{"formula": "Ta3V2W", "sg": "Cmmm", "xc": "ML-r²SCAN", "bulk modulus [GPa]": 187}